crystal, symmetry, theory, reflectance (633 nm) [%]
Sc3PdC4, "Immm, orthorhombic", ML-r²SCAN, 46.0
CuNi6Sn, "P-6m2, hexagonal", ML-r²SCAN, 64.3
LaNiRhSi2, P4/nmm, ML-r²SCAN, 48.9
CaNb4Zn6, "Cmcm, orthorhombic", ML-r²SCAN, 55.8
Al3CoCuNi, "P4/mmm, tetragonal", ML-r²SCAN, 47.3
TmTiAl3, "Cmmm, orthorhombic", ML-r²SCAN, 54.4
La4PTeSe2, "P2/m, monoclinic", ML-r2SCAN+rVV10, 11.8
CdCr2Te2, "P-4m2, tetragonal", ML-r²SCAN, 28.3
Ca6Bi5Sb, "P2/m, monoclinic", ML-r²SCAN, 60.3
ScHfMg2, "P4/mmm, tetragonal", ML-r²SCAN, 57.8
LaY3Ta6Nb2Ga8, R-3m, ML-r²SCAN, 53.2
YCuSi, "P-6m2, hexagonal", ML-r²SCAN, 63.0
La2Pd4In3Si, "P-4m2, tetragonal", ML-r²SCAN, 60.5
Y5IrPd2, "P-4m2, tetragonal", ML-r²SCAN, 54.9
Sr2Y2AlZn8Ag, "P31m, trigonal", ML-r²SCAN, 64.5
Na2Mo6Se3S3, "P31m, trigonal", ML-r2SCAN+rVV10, 37.8
Al3Zn6Ga3Sn2, "P1, triclinic", ML-r²SCAN, 78.9
Ti3CoZn3Si2, "P-62m, hexagonal", ML-r²SCAN, 52.5
AgCo5As8, "P-3m1, trigonal", ML-r²SCAN, 49.0
Ge3CrIr2, "Cmmm, orthorhombic", ML-r²SCAN, 51.2
CaZr2Ni2, "I4/mmm, tetragonal", ML-r²SCAN, 48.3
CaPdAg, "Imma, orthorhombic", ML-r²SCAN, 64.5
Zr4InAlBi2, "P-6m2, hexagonal", ML-r²SCAN, 50.1
Sr4La4AlIn7, "Pmm2, orthorhombic", ML-r²SCAN, 58.3